Output of a DFT surrogate (not calculations).

crystal & space group & functional & refractive index at 589 nm (across c) \\
\hline
Na2AgCl4 & P4/mmm & ML-r²SCAN+rVV10 shifted to the HSE06 gap & 1.9 \\
SrN2Au2O9 & I4/mmm & ML-r²SCAN shifted to the HSE06 gap + spin-orbit coupling & 2.0 \\
RbAgF6 & R-3m & ML-r²SCAN shifted to the HSE06 gap & 1.9 \\
Cs3EuGe2O7 & P6_3/mmc & ML-r²SCAN shifted to the HSE06 gap & 1.7 \\
Tb3VSiS7 & P63 & ML-r²SCAN shifted to the HSE06 gap & 2.7 \\
LiBiCaF6 & P-31c & ML-r²SCAN shifted to the HSE06 gap & 1.6 \\
RbCoO2 & I-42d & ML-r²SCAN+U shifted to the HSE06 gap & 2.3 \\
BiKSeS & P3m1 & ML-r²SCAN+rVV10 shifted to the HSE06 gap & 3.5 \\